A machine-learned model estimated all of the following values to approximate the stated functional; they are not calculations or measurements. Some random noise has been added.

What does ML-predicted r2SCAN+rVV10 give for the film-substrate work of separation (including relaxation, with the impurity remaining on the surface where it is more stable) of the interface between Sn(100) and Pd2Si(11-21) (Fe2P structure) containing C at an areal density of 5.6 nm^-2 (remark: this method has passed no lab check, and failed one on pairs that react)? about 1.71 J/m2.
If you need the relaxed interfacial work of separation for the Al(001)/C40-type TaSi2(11-21) boundary decorated with 3.5 B atoms per square nanometre (remark: not checked against measurements), ML-predicted r2SCAN gives about 2.1 J/m².
Checked the ML-predicted HSE06 neutral-state binding energy for the first-neighbour pair formed by interstitial Ni and vanadium at an interstitial site in germanium and got 0.9 eV.
For the complex formed when an interstitial W atom joins a vacancy decorated with three Be on adjacent substitutional sites in silicon (remark: all defects neutral), the stepwise interstitial binding energy expected from ML-predicted HSE06 is about 2.0 eV.
Density functional theory with ML-predicted r2SCAN puts the interfacial work of separation for a film of W(110) on SrMoO3(110) (cubic perovskite structure) with an amount of S equivalent to 0.92 ML at the interface (remark: not checked against measurements) at 0.74 J/m2.
For CoAl(110) bonded to Ta-ended tungsten carbide-type TaN(10-11) with Cl at a coverage of 2/3 ML in between (remark: not checked against measurements), the work of separation (relaxed separated slabs minus the joined interface, per unit area, with the impurity on its preferred side) at the ML-predicted r2SCAN level of theory is 1.3 J/m².
ML-predicted HSE06 | Si (Fd-3m) with F at an interstitial site sitting right next to substitutional Ta on the Si site | binding energy (separated minus paired, all defects neutral) | 2.2 eV
When a layer of Sn(100) on a substrate of zircon-type ZrSiO4(101) with 1.2e15 atoms/cm² of O sandwiched between them (remark: this method failed a lab check: a work of adhesion's change between two substrates) is treated with ML-predicted r2SCAN+rVV10, the interfacial work of separation (both surfaces relaxed, impurity retained by the one that binds it more strongly) is about 1.3 J/m².
Estimated segregation energy (dopant energy at the best interface site minus that inside the semiconductor) for the S interstitial at the interface between Hf5Ge3 and SiGe(110) (remark: an idealized interface) (ML-predicted r2SCAN): -1.7 eV.
Based on ML-predicted r2SCAN, the relaxed film-substrate work of separation for an interface holding B at an areal density of 2.5 nm^-2 between Ru(0001) and HfO2(001) (baddeleyite structure) (remark: not checked against measurements) is estimated at 1.4 J/m2.
The ML-predicted r2SCAN data give the segregation energy (energy change on moving the dopant from inside the semiconductor to its most stable interface site) for one Fe atom in an interstitial position at the interface that Ge(001) forms with CaGe (remark: an idealized interface) as -1.2 eV.
At the ML-predicted r2SCAN level, the relaxed work of separation for the Rh(111)-on-tetragonal zirconia-type HfO2(001) interface carrying 2.6 atoms of N per square nanometre (remark: not checked against measurements) is 0.9 J/m².
If you need the interfacial work of separation (both surfaces relaxed, impurity retained by the one that binds it more strongly) for a film of Mo(110) on ZrC(110) (rock salt structure) with a sheet density of 4.8e14 F atoms per cm² at the interface (remark: not checked against measurements), ML-predicted r2SCAN gives about 1.9 J/m².
ML-predicted HSE06 interstitial trapping energy (energy before capture minus energy after, neutral charge states throughout) for interstitial Cu attached to a vacancy with two Sb on neighbouring lattice sites in Si: 3.2 eV.
In this work, the interfacial work of separation for Mo(110) on zircon-type ScPO4(100) with 11.8 atoms of B per square nanometre trapped beneath the film (remark: not checked against measurements) at the ML-predicted r2SCAN level is 0.3 J/m².
With the ML-predicted r2SCAN functional, the relaxed separation work (lower of the values for leaving the impurity on the film or on the substrate) for the TiN(001)/FeSi-type CoSi(110) junction incorporating 1.8 atoms of Mg per square nanometre (remark: not checked against measurements) works out to 0.7 J/m2.
ML-predicted r2SCAN+rVV10 predicts the work of separation after relaxation for a film of Pd(001) on Pd-ended PdCoO2(0001) (delafossite structure) with an amount of Cl equivalent to 0.82 ML at the interface (remark: this method has passed no lab check, and failed one on pairs that react) to be 2.0 J/m².
In this work, the binding energy (separated minus paired, all defects neutral) for Ag at an interstitial site paired with substitutional vanadium on the Ge site at nearest-neighbour distance in SiGe at the ML-predicted HSE06 level is about 2.08 eV.
